Crystal; Symmetry; Theory; Estimated hydrostatic deformation potential of the gap (dE_g/dlnV) [eV]
Ba2AuMgMn2F14; P-1; ML-r2SCAN+U; 0.7
AgSi2RhS10; C2/c, no. 15; ML-r2SCAN+rVV10; 0.7
Sr9Ca2CdS4O8; Cm, no. 8; ML-r2SCAN+rVV10; -2.8
NaLiP6Pb4O24; R-3c, no. 167; ML-r²SCAN; -5.7
C16H32N2O9; C2, no. 5; ML-r2SCAN+rVV10; -0.4
Ti2PS10; P21212, no. 18; ML-r2SCAN+rVV10; 0.6
Ti2SnS10; P21212, no. 18; ML-r2SCAN+rVV10; 0.9
Ba2La2O5; Pnma, no. 62; ML-r²SCAN; -0.6
CH7ClAlBr2S6; Pnma, no. 62; ML-r2SCAN+rVV10; 0.7
AlWMoO6; Pc; ML-r2SCAN+U; 1.7
rhodium diarsenide; P21/c, no. 14; ML-r²SCAN; -1.1
Rb11LiMn4O16; I-42m, no. 121; ML-r2SCAN+U; -0.2
C7O13; P1, no. 1; ML-r2SCAN+U; 1.1
GeK2IrS8; Cmmm; ML-r²SCAN; 0.7
O6H16Ag2Br4N2; P21/c, no. 14; ML-r2SCAN+rVV10; -0.5